Estimates, from a fitted model

ML-estimated energy gap [eV]
CeSc₀.₉Al₀.₁O₃: 3.4
Cd₀.₈₁Hg₀.₁₉Se: 1.0
SrLi₀.₉Ag₀.₁BS₃: 3.3
ZnCu2Sn0.09Ge0.91O4: 1.8
Pb2Mo3O8: 1.4
C2/c K₂.₉₅Rb₀.₀₅Ta₂Ag₃Se₈: 2.0
SrMgGe2Se5: 2.0
SnSe₀.₉₃I₀.₀₇: 0.9
Bi₂Te₁.₇₆S₁.₂₄: 0.23
Zn₅Sn₃Cs₂Se₁₀S₂: 2.2
Bi2Te0.04S2.96: 1.2
Fdd2 Co₂Li₂Si₃H₄O₁₂: 3.7
Al₆Er₃Ba₆P₁₃: 1.4
Cu₁.₆₇Ag₀.₃₃ZnSiSe₄: 2.2
NaFeW₂S₈: 1.4
C₀.₈₅Pb₀.₁₅O₂: 3.8
P3̄ NdFeTe₀.₇₃W₀.₂₇O₆: 2.2
Cs₂WO₂.₂₈Cl₃.₇₂: 3.4
Ni2W2SeS9: 1.1
Imma Hg₃O₂I₂: 2.2
Cmcm BiS₃: 0.9
HfMg₁.₂Zn₀.₈C₂: 1.4
Ba2P0.99V0.01N3: 2.7
Ag₃LuY₃Yb₃Se₁₂: 1.4
Cd₀.₃₂Zn₀.₄₈In₂.₁Ag₀.₁Te₄: 1.1
Mn0.33TePb0.67: 0.50
Al₄S₅: 2.6
Nd₅P₃Se₃: 1.1
Ba2MgSO6: 5.7
Ca₄F₂S₇Si₂: 3.8
C2/m Zn₀.₉Mg₀.₁PN₃: 4.2
SnCdEuS₄: 2.2